Properties predicted by machine learning for known or invented materials.

ML-r2SCAN+rVV10 on a learned potential's paths run on InY4N3 (No. 194), yttrium diffusion via vacancies, path: the easiest finished: migration barrier = 2.28 eV
ML-r2SCAN+rVV10 run on Pb (111)–scheelite-type CaWO4 (001) interface (remark: this method failed a lab check) finished: work of separation = 0.30 J/m²
ML-r2SCAN+rVV10 run on amorphous yttrium-nitrogen (74 at.% Y and 26 at.% N, density 2.757 g/cm³) (remark: a learned potential made the glass) finished: formation energy = -0.65 eV/atom
ML-r2SCAN meta-GGA run on Ca2GeSe4 (No. 62), neutral selenium vacancy, Se-rich regime finished: formation energy = 2.08 eV